Surrogate-model predictions

According to surrogate r²SCAN+rVV10, a monoclinic TaSb₂(201̄)/cubic Mo(110) stack has an ideal work of separation of 2.9 J/m2.

According to surrogate r²SCAN+rVV10, a tetragonal TiAl(101)/rhombohedral InF₃(0001) stack (remark: this method failed a lab check: work of separation) has an ideal work of separation of 2.3 J/m2.

According to surrogate r²SCAN+rVV10, an orthorhombic YGe(010)/tetragonal Mo₂N(100) stack has an ideal work of separation of 3.1 J/m2.

At the surrogate r²SCAN+rVV10 level, a cubic HfRu(111)/hexagonal MoP(101̄0) stack shows an ideal work of separation of 4.5 J/m2.